Crystal; Symmetry; System; Theory; Result
VFe7; Im-3m; (110) surface; an ML model of the study of adsorption in HSE06+D4 (starting from r2SCAN's structures); HSE06-D4 adsorption energy of OH -1.4 eV
rhombohedral Co18Ni14RhCu11(0001) surface; R-3m; -; ML-RPBE; C adsorption energy (RPBE) 2.8 eV
cubic NbFe5(1 1 0) surface; F-43m; -; ML-RPBE; O adsorption energy (RPBE) -1.6 eV
trigonal Ti3C2N(10-12) surface; P-3m1; -; an ML model of the study of adsorption in HSE06 (starting from r2SCAN's structures); hybrid-DFT (HSE06) adsorption energy for *H -0.3 eV